{"compound": "B13H9ClOS", "space_group": "P21", "method": "ML-r2SCAN+rVV10", "modulus of elasticity in shear [GPa]": 6}
{"compound": "NbHf2YC2N2", "space_group": "R-3m, no. 166", "method": "ML-DFT-r2SCAN", "formation energy per atom [eV/atom]": -1.4}
{"compound": "zinc palladium aluminum sulfide (Zn4PdAl5S12)", "space_group": "P1, no. 1", "system": "(110) face", "method": "ML-DFT-r2SCAN", "surface formation energy [J/m²]": 0.6}
{"compound": "ZrNI", "space_group": "Pmmn", "method": "ML-r2SCAN+rVV10", "direction-averaged phonon thermal conductivity of the isotopically pure crystal at 300 K from the Boltzmann transport equation with r2SCAN [W m-1 K-1]": 8}